Neural-network predictions for possibly hypothetical materials (not simulated directly):

Crystal	Space group	System	Method	Remark	Result
HgMg3Se4	#31	point defect Se_Mg, in the growth environment that most promotes this defect	ML-r2SCAN+rVV10 with HSE06 band edges	further charges may be stable	formation energy with Fermi level in mid gap 1.6 eV
Sc2OI3	#12	point defect F_O	ML-r2SCAN with HSE06 band edges	further charges may be stable	transition level above valence band (+1/0) 1.0 eV